Approximate values from a learned model for real and hypothetical materials.

When TiTaCuIr (space group I-4m2) is calculated with ML-r²SCAN, the hyperbolic window width is 0.000 eV.
We ran ML-r²SCAN on orthorhombic Y₃C (space group Pmmn) and found that its hyperbolic window width is 0.000 eV.